## rhombohedral Al4SiCN4 in No. 160
ML-r2SCAN meta-GGA results
electron polaron mass: 0.5 m_e

## trigonal purple plague (AuAl2) in No. 143
ML-r2SCAN meta-GGA results
reflectance (dip in reflectance): 54 %

## tetragonal KFeHfO4 in No. 107
ML-r2SCAN shifted to the HSE06 gap results
refractive index at 589 nm (across c): 2.0

## cubic cesium strontium fluoride (CsSrF3) in No. 221
ML-r2SCAN meta-GGA results
gap slope with pressure: 105 meV/GPa

## Au(111) on TiO2-ended SrTiO3(001) (cubic perovskite structure)
ML-r2SCAN+rVV10 results
remark: this method failed a lab check
contact angle: 109 degrees

## tetragonal Ir3PtZn4 in No. 123
ML-r2SCAN meta-GGA results
elastic constant (C12): 154 GPa

## orthorhombic Mg11InSb9 in No. 45
ML-r2SCAN+rVV10 results
volume: 28 Å³ per atom

## trigonal Si2As2O7 in No. 147
ML-r2SCAN + spin-orbit coupling results
valence spin splitting coefficient α: 0.000 eV Å

## ZrAuAl in P-62m
ML-r2SCAN meta-GGA results
elastic constant (C11): 224 GPa

## tetragonal Ag2InGaS4 in No. 121
ML-r2SCAN meta-GGA results
largest longitudinal d: 7 pC/N

## Sr3O2(SeO4) in P-1
ML-HSE06 hybrid DFT results
predicted least direct gap: 3.8 eV

## rhombohedral La4Zr2Sn4Ir13 in No. 166
ML-r2SCAN meta-GGA results
Young's modulus: 197 GPa

## triclinic VMoCoInCuSi in No. 1
ML-r2SCAN meta-GGA results
density: 8.0 g/cm³

## film of ThTe (110) on Cs2ZrCl6 (111)
ML-r2SCAN+rVV10 with HSE06 band edges results
remark: this method failed a lab check
hole barrier: 4.6 eV

## tetragonal GaMoO(PO4)2 in No. 130
ML-r2SCAN+U and HSE06 results
total infrared intensity: 12352 km/mol

## monoclinic K2SnSe2 in No. 14, vanadium on the Sn site
ML-r2SCAN+rVV10, against HSE06's band edges results
defect's deepest level, from the nearer band edge: 0.6 eV

## R-3c LaAlO3(11-20) on Cmce LaOS(111)
ML-r2SCAN+rVV10 results
interface dipole: 0.8 eV

## Te3Ag2Pd2 in C2/m
ML-r2SCAN meta-GGA results
states at Fermi level: 0.40 per eV per atom

## film of V2C (110) on 4H SiC (10-10)
ML-r2SCAN+rVV10 with HSE06 band edges results
remark: this method failed a lab check
hole barrier: 1.6 eV

## monoclinic Zr4GeTe5 in No. 12
ML-r2SCAN+rVV10 results
permittivity at 633 nm (ε1): 4

## FeBrCl in Cmc21
ML-r2SCAN+U+rVV10 results
predicted least direct gap: 2.8 eV

## monoclinic Ba2Pt6As in No. 12
ML-r2SCAN meta-GGA results
rms Fermi velocity: 4.5 ×10⁵ m/s

## tetragonal RhPd2Ag9 in No. 123
ML-r2SCAN meta-GGA results
states at the Fermi level: 0.38 per eV per atom

## Pd2SeS in P-4m2
ML-r2SCAN meta-GGA results
magnetic moment: 0.00 μB per atom

## Si3Ge (110) [diamond structure (100)] grown on AlNbO4 (20-1), fit 2
ML-r2SCAN+rVV10 with HSE06 band edges results
conduction offset (film less substrate): -0.5 eV

## Rb2NaZnB5O10 in C2/c
ML-r2SCAN shifted to the HSE06 gap results
birefringence at long wavelengths: 0.04

## monoclinic Be3Ge2O7 in No. 4
ML-r2SCAN meta-GGA results
distance to the next conduction band: 1.5 eV

## hexagonal LiSnAs in No. 186
ML-r2SCAN+rVV10 and r2SCAN results
strongest infrared line's intensity: 487 km/mol

## PbClF (001)/rhombohedral GeTe (11-20) interface
ML-r2SCAN+rVV10 results
shortest distance across: 3.3 Å

## Ru2Al2Ge in I4/mmm
ML-r2SCAN meta-GGA results
interband ε2 (1.5 eV): 10

## Ba2Pt2ZnGe3 in Cm
ML-r2SCAN meta-GGA results
reflectance (633 nm): 49 %

## InSiTe3 in P-31m
ML-r2SCAN shifted to the HSE06 gap + spin-orbit coupling results
refractive index at 589 nm (along c): 3.6